Estimates, from a fitted model

# ML-estimated linear thermal expansion coefficient [10⁻⁶/K]; ML-estimated room-temperature thermal conductivity [W/(m K)]
Ti₅Se₄ is 14.4, 2.3
Pt₂Sn₄Sc₃ is 13.0, 10
Pb₀.₈₇Cd₀.₁₃Te is 20.7, 1.0
Nb₃Se is 8.2, 17
TbB₂CRh₂ is 6.9, 21
Ba₀.₂₆Sr₀.₇₄MoO₄ is 12.4, 3.0
Sc₂SCuO₆ is 7.8, 2.9
PCdTe (Pnma) is 10.6, 1.6
Pt₂Ge is 10.5, 67
Ir₅Eu₅Na₃O₂₁ is 9.9, 3.2
VC₀.₇₉₂Si₀.₀₈₈ is 8.6, 19
Ni₂Li₂TeO₆ is 16.0, 3.5
Be₂AsN₃ is 6.0, 35
Ca4TiNi3N6 is 12.9, 3.4
Na6ZnO4 is 22.0, 3.8
V₃Ca₂HO₉ is 11.0, 2.2